Values estimated by a neural network (not calculations).

We ran ML-r2SCAN on a (0 0 1)-oriented surface of Zr2Nb2C3 (space group #123) and found that its surface energy is 1.98 J/m².
We ran ML-r2SCAN on the (001) surface of S4Nb5In (space group P4/mmm) and found that its surface energy is 0.36 J/m².
We ran ML-r2SCAN on a (01-12)-oriented surface of HgPd3Te4 (space group #164) and found that its surface energy is 0.34 J/m².
When a (0001)-oriented surface of TiNi3Al2C2 (space group #156) is calculated with ML-r2SCAN, the surface energy is 1.97 J/m².
We ran ML-r2SCAN on a (0 0 1)-oriented surface of GaZrCu2As3 (space group #11) and found that its surface energy is 0.44 J/m².
When a (0 1 0)-oriented surface of copper(II) ultraphosphate (space group #14) is calculated with ML-r2SCAN+U, the surface energy is 0.58 J/m².
When the (110) surface of FeNi5Pd6 (space group P2/m) is calculated with ML-r2SCAN, the surface energy is 1.86 J/m².
We ran ML-r2SCAN on the (001) surface of SrCuCrS3 (space group P21/m) and found that its surface energy is 0.68 J/m².
We ran ML-r2SCAN on a (1 1 0)-oriented surface of Y17BiSc6O36 (space group #1) and found that its surface energy is 1.18 J/m².
When the (021) surface of V4GeN2 (space group Cmcm) is calculated with ML-r2SCAN, the surface energy is 1.90 J/m².
When a (1 0 0)-oriented surface of BeIn2O4 (space group #62) is calculated with ML-r2SCAN+U, the surface energy is 1.38 J/m².
When a (0 0 1)-oriented surface of zirconium oxycarbonate (space group #12) is calculated with ML-r2SCAN, the surface energy is 0.39 J/m².